Estimates, from a fitted model

Columns: ML-estimated index n; ML-estimated α_L [ppm/K]
SrBaRb$_2$Se$_2$F$_2$ | 1.9, 23.7
Sr$_3$PN | 2.9, 12.2
Zr$_4$Er$_2$Ba$_6$O$_{17}$ (P6$_3$/mmc) | 2.0, 8.2
Sr$_3$Ni$_{1.8}$Ga$_{0.2}$O$_7$ | 2.4, 12.5
FeCs$_3$F$_6$ (Fm-3m) | 1.5, 22.6
SnNaI$_3$ | 2.4, 32.1
CaIr$_{0.96}$Te$_{0.04}$O$_3$ | 2.4, 9.2
Cu$_2$Ti$_2$Eu$_2$Nd$_2$O$_{11}$ | 2.4, 9.0
KSb$_3$Te$_2$O$_9$ | 2.0, 17.4
P$_{0.9}$S$_{0.1}$ | 3.1, 11.7
Al3Li12O13Ta | 1.7, 16.0
sodium orthotitanate (Na$_4$TiO$_4$) | 1.7, 20.8
PbSe0.5S0.5O3 | 2.0, 19.9
CrY$_5$O$_9$ | 2.0, 8.8
N$_2$H$_8$Cu$_2$S$_3$O$_{12}$ | 1.6, 19.1
Tb$_3$B$_2$Cl$_3$O$_6$ | 1.8, 10.7
Be$_2$Lu$_6$Na$_{12}$O$_{17}$ | 1.7, 15.3
MgTmSb3Si | 3.9, 9.5
Ba$_{0.96}$Co$_{0.04}$BrF | 1.7, 24.0
Li2Yb2As2PdF20 | 1.4, 17.5
SrV2PdO7 | 2.1, 7.6
YDyCl$_6$ | 1.7, 19.1
BaAs$_2$Cl$_{12}$ | 1.8, 29.6
W0.9Te0.1O2 | 2.7, 5.2